Estimated by a model fitted to DFT

When Pt2Si(100) on a MgCl2(0001) substrate is calculated with estimated r2SCAN+rVV10 (remark: this method failed a lab check: work of separation), the separation work is 0.27 J m-2.

When BiGaO3(010) on a PbF2(111) substrate is calculated with estimated r2SCAN+rVV10, the separation work is 0.32 J m-2.

We ran estimated r2SCAN+rVV10 on ScPO4(110) on a SrO(100) substrate and found that its separation work is 0.46 J m-2.

We ran estimated r2SCAN+rVV10 on Pm-3m Mg3NF3(100) on F-43m TaRuSb(110) and found that its separation work is 1.12 J m-2.

When P4/nmm AgLaOS(001) on Cmce KO(111) is calculated with estimated r2SCAN+rVV10, the separation work is 0.85 J m-2.

We ran estimated r2SCAN+rVV10 on ScGe(010) on a PbI2(0001) [4H polytype] substrate (remark: this method failed a lab check: work of separation) and found that its separation work is 0.5 J m-2.

When P4/mmm FePt(101) on R-3m Pt2Te3(0001) is calculated with estimated r2SCAN+rVV10, the separation work is 1.38 J m-2.

We ran estimated r2SCAN+rVV10 on Ca2SnO4(010) on a Dy2O2Te(101) substrate and found that its separation work is 1.43 J m-2.

We ran estimated r2SCAN+rVV10 on Nb5B6(010) on a TaSi2(10-10) substrate and found that its separation work is 4.41 J m-2.

We ran estimated r2SCAN+rVV10 on Ca(111) on top of B-ended NbB2(0001) (remark: this method has passed no lab check, and failed one on pairs that react) and found that its ideal work of separation (W_sep) is 3.19 J m-2.

We ran estimated r2SCAN+rVV10 on Co2MnGa(110) on a MnF2(110) substrate (remark: this method failed a lab check: work of separation) and found that its separation work is 0.92 J m-2.

We ran estimated r2SCAN+rVV10 on Nb(110) on top of Sc-ended ScB2(11−21) (remark: this method has passed no lab check, and failed one on pairs that react) and found that its ideal work of separation (W_sep) is 2.72 J m-2.

When CuAu3(110) on a Na(111) substrate is calculated with estimated r2SCAN+rVV10, the separation work is 1.87 J m-2.

We ran estimated r2SCAN+rVV10 on Ir(111) on top of W-ended WC(0001) (remark: this method has passed no lab check, and failed one on pairs that react) and found that its ideal work of separation (W_sep) is 6.11 J m-2.

When Pm-3m AuZn(100) on Pm-3m TaIr3(100) is calculated with estimated r2SCAN+rVV10, the separation work is 4.39 J m-2.

We ran estimated r2SCAN+rVV10 on Cr(100) on an YNiBi(100) substrate (remark: this method failed a lab check: work of separation) and found that its separation work is 2.04 J m-2.

We ran estimated r2SCAN+rVV10 on rock-salt NbN(100) on an YCo5(11-21) substrate and found that its separation work is 3.08 J m-2.

When KNO3(11-20) on a SrMg2Bi2(0001) substrate is calculated with estimated r2SCAN+rVV10, the separation work is 0.52 J m-2.

We ran estimated r2SCAN+rVV10 on Fm-3m Co(111) on I4/mcm Hf2Si(101) and found that its separation work is 3.76 J m-2.

We ran estimated r2SCAN+rVV10 on Ti3Al(20-21) on an AlAs(110) substrate (remark: this method failed a lab check: work of separation) and found that its separation work is 2.32 J m-2.

We ran estimated r2SCAN+rVV10 on Pm-3m Sr3SnO(110) on P-3m1 AgScSe2(10-12) (remark: this method failed a lab check: work of separation) and found that its separation work is 0.86 J m-2.

When TiRu(110) on a Dy2O3(110) substrate is calculated with estimated r2SCAN+rVV10 (remark: this method failed a lab check: work of separation), the separation work is 2.1 J m-2.

We ran estimated r2SCAN+rVV10 on NdHg(110) on a cubic CuI(110) substrate (remark: this method failed a lab check: work of separation) and found that its separation work is 1.11 J m-2.

When B(01-12) on an InBO3(10-14) substrate is calculated with estimated r2SCAN+rVV10, the separation work is 2.78 J m-2.

When ThO2(110) on a BaCu2O2(001) substrate is calculated with estimated r2SCAN+rVV10, the separation work is 1.28 J m-2.

When TiH2(101) on a SrPd5(11-21) substrate is calculated with estimated r2SCAN+rVV10, the separation work is 2.57 J m-2.

When AuSn(10-11) on a Nb3Al2C(100) substrate is calculated with estimated r2SCAN+rVV10, the separation work is 2.73 J m-2.

We ran estimated r2SCAN+rVV10 on Co(0001) on top of VN(001) (remark: this method has passed no lab check, and failed one on pairs that react) and found that its ideal work of separation (W_sep) is 2.88 J m-2.

We ran estimated r2SCAN+rVV10 on SrAgP(0001) on a Bi2O2Se(101) substrate and found that its separation work is 1 J m-2.

We ran estimated r2SCAN+rVV10 on Ho(10-10) on a Ti4O5(100) substrate and found that its separation work is 2.9 J m-2.

When NbAs(001) on a trigonal GeO2(10-10) substrate is calculated with estimated r2SCAN+rVV10 (remark: this method failed a lab check: work of separation), the separation work is 3.76 J m-2.

We ran estimated r2SCAN+rVV10 on P4/mmm Sr2Nb5O9(001) on Pm-3m ThTe(110) and found that its separation work is 1.66 J m-2.